Estimated by a model fitted to DFT

Crystal	Method	Remark	Result
chrome carbide (101)/PtCoO2(01-12)	ML-predicted r2SCAN+rVV10	-	work of separation (WoS) 3.35 J/m^2
tungsten carbide (10-10)/dinickel silicide (001)	ML-predicted r2SCAN+rVV10	-	work of separation (WoS) 3.96 J/m^2
titanium nitride (001)/BaO-terminated barium stannate (001)	ML-predicted r2SCAN+rVV10	this method failed a lab check: a work of adhesion's change between two substrates	interfacial cleavage energy 0.9 J/m^2
platinum(100)/cobalt(II) fluoride (101)	ML-predicted r2SCAN+rVV10	this method failed a lab check: work of separation	work of separation (WoS) 0.86 J/m^2
dysprosium dihydride (111)/tantalum diboride (0001)	ML-predicted r2SCAN+rVV10	-	work of separation (WoS) 3.36 J/m^2
platinum(111)/palladium tetrafluoride (110)	ML-predicted r2SCAN+rVV10	this method failed a lab check: work of separation	work of separation (WoS) 1.39 J/m^2
P42/mnm V8N(110) on Fm-3m Ir(100)	ML-predicted r2SCAN+rVV10	-	work of separation (WoS) 6.2 J/m^2
platinum(110)/SrGa4O7(001)	ML-predicted r2SCAN+rVV10	this method failed a lab check: work of separation	work of separation (WoS) 2.04 J/m^2
P42/m La2Pd2O5(100) on Cmcm BaPdS2(010)	ML-predicted r2SCAN+rVV10	-	work of separation (WoS) 1.2 J/m^2
CaTi2O4(001)/zinc diphosphide (001)	ML-predicted r2SCAN+rVV10	this method failed a lab check: work of separation	work of separation (WoS) 0.92 J/m^2
zirconium(10-10)/Mo3Ge(100)	ML-predicted r2SCAN+rVV10	-	work of separation (WoS) 4.83 J/m^2
beryllium aluminate (010)/CsHgF3(100)	ML-predicted r2SCAN+rVV10	-	work of separation (WoS) 2.3 J/m^2